| Compound | Theory | Remark | E [GPa] |
|---|---|---|---|
| amorphous 63SnO$_{2}$–18.5Ga$_{2}$O$_{3}$–18.5In$_{2}$O$_{3}$ (mol%) | ML-r2SCAN+rVV10 | a learned potential made the glass | 123 |